Surrogate-model predictions.

| crystal | space group | method | CIE 1976 lightness |
|---|---|---|---|
| Ba3Ag4Zn4 | C2/m | ML-r²SCAN | 85.4 |
| La3Y2Co5Sb5O5 | I4/mmm | ML-r²SCAN | 67.2 |
| Sc6GeZn5 | P2/m | ML-r²SCAN | 76.2 |
| Ba2Si6Ge2Pd3Pt | I4mm | ML-r²SCAN | 75.5 |
| SrLa8Co4 | I4/m | ML-r²SCAN | 79.9 |
| Ca2YBe4 | Immm | ML-r²SCAN | 85.0 |
| TiZnAl | Cmmm | ML-r²SCAN | 76.7 |
| RaRuO3 | P63/mmc | ML-r²SCAN | 43.8 |
| Sr2Ag3Al | Cmme | ML-r²SCAN | 85.3 |
| MnCoRhIr | Pmmm | ML-r²SCAN | 83.7 |
| HfZn4In16GeC8 | C2/m | ML-r²SCAN | 82.5 |
| VTaAg2Ge4 | P4mm | ML-r²SCAN | 79.7 |
| Y6ZnSi2Se3 | C2/m | ML-r²SCAN | 65.5 |
| Hf6PtBi | Pm-3 | ML-r²SCAN | 84.2 |
| La2YCa6 | P6/mmm | ML-r²SCAN | 84.7 |
| trisilver arsenide | Pmmn | ML-r²SCAN | 80.2 |
| Ce2ZrMn6Ge6 | I4/mmm | ML-r²SCAN | 74.5 |
| LaYIr2B2N2 | P4mm | ML-r²SCAN | 66.7 |
| ZrInBi | I4/mmm | ML-r2SCAN+rVV10 | 78.6 |
| Sr2Mn3Zn4Pd3Pt16 | C2/m | ML-r²SCAN | 81.8 |
| Ba4AlZn5 | P4/mmm | ML-r²SCAN | 80.4 |
| Sr12MgZn3Os2Au10 | R3m | ML-r²SCAN | 79.1 |
| SmCuAsO | P4/nmm | ML-r²SCAN | 52.3 |
| Ca5Pd4Sn | P4/mmm | ML-r²SCAN | 84.7 |
| Au4GaBi4 | P42/nmc | ML-r2SCAN+rVV10 | 87.2 |
| Rb3Nb4V2Mo4S2O3 | P4mm | ML-r²SCAN | 73.3 |
| Zr4RuRh3 | P4/mmm | ML-r²SCAN | 71.0 |
| ThSe2Al20 | Fd-3m | ML-r²SCAN | 90.6 |
| InMo2N3 | P63/mmc | ML-r²SCAN | 71.1 |
| Ir4RhCu3 | R-3m | ML-r²SCAN | 88.4 |
| Mn2Co | C2 | ML-r²SCAN | 80.3 |
| Hf4Sn | Imma | ML-r²SCAN | 77.5 |